| formula | space group | method | 12 component of the elastic stiffness tensor in Voigt notation [GPa] |
|---|---|---|---|
| triclinic C16H14Na2I2S2 | #2 | ML-r2SCAN+rVV10 | 8 |
| orthorhombic Y3B5O12 | #53 | ML-r2SCAN | 113 |
| tetragonal Cr5MnSi2 | #115 | ML-r2SCAN | 32 |
| monoclinic IrPS4 | #12 | ML-r2SCAN+rVV10 | 22 |
| monoclinic MnZnTe2 | #8 | ML-r2SCAN+rVV10 | 27 |
| trigonal AgAlCr4S8 | #143 | ML-r2SCAN | 60 |
| orthorhombic HfTaCP | #58 | ML-r2SCAN | 120 |
| orthorhombic Y2Ga2GeSi | #38 | ML-r2SCAN | 60 |